{"compound": "Cu₂F₁₅Fr₃Mg₃", "space_group": "Pm3̄m, No. 221", "method": "ML-DFT-r2SCAN", "remark": "without LO-TO splitting", "highest phonon wavenumber at q = 0 (without LO–TO splitting) [cm-1]": 526}
{"compound": "Ca(001) on NaCl(001) (rock salt structure)", "method": "ML-r2SCAN+rVV10 with HSE06 band edges", "electron Schottky barrier [eV]": 1.09}
{"compound": "Bi₂₅GaO₃₉", "space_group": "P1, No. 1", "system": "nickel dopant on a bismuth site (Ni_Bi)", "method": "ML-r2SCAN with HSE06 band edges", "remark": "further charges may be stable", "(0/−) level relative to the valence band maximum [eV]": 1.22}
{"compound": "tetragonal Ta₅Ge₃(110)/tetragonal LaOF(100) interface", "method": "ML-r2SCAN+rVV10", "remark": "this method failed a lab check", "work per unit area to separate the interface into two free surfaces [J/m^2]": 1.69}
{"compound": "NS₂Zr₃(011̄8)", "space_group": "R3̄m, No. 166", "method": "ML-r2SCAN+rVV10", "WF [eV]": 2.97}
{"compound": "Cu2PdO4", "space_group": "Imma", "method": "ML-DFT-HSE06", "estimated band gap [eV]": 0.91}
{"compound": "Al(111) on LaInO3(001) (orthorhombic perovskite structure)", "method": "ML-r2SCAN+rVV10", "remark": "this method failed a lab check", "reversible work per unit area to separate the interface into two free surfaces [J/m^2]": 1.81}
{"compound": "Sn2Nb2O7", "space_group": "C2/m", "method": "ML-DFT-r2SCAN", "low-frequency dielectric constant": 49.1}
{"compound": "Sc4RhGa12", "space_group": "Im-3m", "method": "ML-DFT-r2SCAN", "shear elastic modulus [GPa]": 56}
{"compound": "C2H3KN4O4", "space_group": "P21/c", "method": "ML-DFT-HSE06", "estimated band gap [eV]": 3.73}
{"compound": "S13H19ClO3", "space_group": "P-1", "method": "ML-r2SCAN+rVV10", "estimated band gap [eV]": 3.13}
{"compound": "AlCNa₂O₄", "space_group": "P321, No. 150", "system": "native carbon interstitial (Cᵢ), at the chemical potential limit most favorable to the defect", "method": "ML-r2SCAN with HSE06 band edges", "remark": "further charges may be stable", "formation energy with the Fermi level at midgap [eV]": 4.89}